Formula; Symmetry; Case; Method; Result
Mg6Zn5In; Cmmm; -; ML-DFT (r2SCAN); E_f -0.06 eV/atom
La7Al4FeTe3; Cc; neutral vacant Al site, Al-rich; ML-DFT (r2SCAN); E_f 1.57 eV
monolayer MoTe2 on Au(110); -; -; ML-r²SCAN+rVV10; work of separation without relaxation 0.91 J m⁻²
KVO2(OH)2; P2_12_12_1; -; ML-DFT (r2SCAN); hole effective mass 15.4 m0